Neural-network predictions (not calculations):

Q: What does ML-r2SCAN+rVV10 give for amorphous B oxynitride with 14% N (remark: a learned potential made the glass)?
A: The gravimetric density is 2.05 g/cm3.

Task: estimate the ML-r2SCAN result for Mg₃V₇C₈ (space group I4/m).
Answer: G-modulus 121 GPa

Q: What does ML-r2SCAN with HSE06 band edges give for Ti₄P₃/diamond (001) (remark: this method failed a lab check)?
A: The φBn is 3.95 eV.

Task: estimate the ML-r2SCAN+rVV10 with HSE06 band edges result for R-3m PdCoO2(0001) on P2/c NiWO4(120) (remark: this method failed a lab check).
Answer: φBn 1.02 eV

Q: What does ML-r2SCAN give for Sn₄Pd₃ (space group R3̄m)?
A: The ΔEf is -0.36 eV atom⁻¹.

Task: estimate the ML-r2SCAN+rVV10 result for a neutral Pb vacancy defect in lead monoselenide (PbSe) (space group Cmcm) (μ_Pb at the Pb-rich limit).
Answer: defect formation energy 2.48 eV

Q: What does ML-r2SCAN give for AuAl2 on ZnS(110)?
A: The interfacial energy γ is 0.70 J/m^2.

Task: estimate the ML-r2SCAN result for amorphous Fe44Mg37Se19 (remark: a learned potential made the glass).
Answer: energy of formation ΔEf -0.22 eV atom⁻¹

Q: What does an ML model of a dielectric-dependent hybrid+SOC give for the junction between β-AlₓIn₁₋ₓGaO₃ (x = 0.75) and β-(AlₓGa₁₋ₓ)₂O₃ (x = 0.25), coherently strained to (001)-oriented β-AlGaO₃ (remark: this method failed a lab check)?
A: The valence-band offset (β-Al₀.₇₅In₀.₂₅GaO₃ minus β-Al₀.₅Ga₁.₅O₃) is 0.01 eV.

Task: estimate the ML-r2SCAN+rVV10 result for the AuAlSi₂As₄(311̄) surface (space group Cc) (from the bulk band edges).
Answer: valence band maximum below the vacuum level 4.87 eV

Q: What does ML-r2SCAN give for BaRh₇Zn₅ (space group Imm2)?
A: The plasma frequency is 2.99 eV.

Task: estimate the ML-r2SCAN+rVV10 result for cubic InP (110) covered by orthorhombic GeAsSe (001), lattice match 4 (remark: this method failed a lab check).
Answer: W_sep 0.27 J/m^2